Estimated by a model fitted to DFT

* 4H-SiC [#186], N interstitial migration, +2 charge state: ML-estimated HSE migration barrier 2.34 eV